- WPb$_3$Ru$_2$Ca$_6$O$_{18}$ (space group I4/m): ML-r2SCAN+U shifted to the HSE06 gap RI (long-wavelength limit) 2.8
- Cs$_4$I$_3$Br (space group Cmmm): ML-r2SCAN+rVV10 shifted to the HSE06 gap RI (long-wavelength limit) 1.7
- CrCuCa$_2$N$_4$ (space group Pmn2$_1$): ML-r2SCAN shifted to the HSE06 gap RI (long-wavelength limit) 2.8
- PdCs$_2$F$_5$ (space group C2/c): ML-r2SCAN shifted to the HSE06 gap RI (long-wavelength limit) 1.7
- ZnGd$_2$CaO$_5$ (space group P2$_1$/c): ML-r2SCAN shifted to the HSE06 gap RI (long-wavelength limit) 2.0
- KTlMnBr4 (space group P21/m): ML-r2SCAN+U+rVV10 shifted to the HSE06 gap RI (long-wavelength limit) 1.9
- KAgS$_2$O$_8$ (space group P$\bar{1}$): ML-r2SCAN shifted to the HSE06 gap RI (long-wavelength limit) 2.1
- Cr$_2$K$_2$TeO$_6$ (space group Imm2): ML-r2SCAN shifted to the HSE06 gap RI (long-wavelength limit) 2.0
- C$_{17}$H$_{16}$N$_2$S (space group P$\bar{1}$): ML-r2SCAN+rVV10 shifted to the HSE06 gap RI (long-wavelength limit) 1.9
- MnInPO (space group Pmc2$_1$): ML-r2SCAN shifted to the HSE06 gap RI (long-wavelength limit) 3.1
- IrSr$_2$SbO$_6$ (space group Fm$\bar{3}$m): ML-r2SCAN shifted to the HSE06 gap RI (long-wavelength limit) 2.2
- MgBeSn2As2P2 (space group P3m1): ML-r2SCAN+rVV10 shifted to the HSE06 gap RI (long-wavelength limit) 3.2
- FeAgI$_4$ (space group I$\bar{4}$): ML-r2SCAN shifted to the HSE06 gap+SOC RI (long-wavelength limit) 2.3
- ZnZrO$_3$ (zinc zirconate) (space group R$\bar{3}$c): ML-r2SCAN shifted to the HSE06 gap RI (long-wavelength limit) 2.0
- GeSnP$_2$ (space group I$\bar{4}$2d): ML-r2SCAN+rVV10 shifted to the HSE06 gap RI (long-wavelength limit) 3.6
- BaAs4OsCl4O7 (space group P2/m): ML-r2SCAN+rVV10 shifted to the HSE06 gap RI (long-wavelength limit) 2.0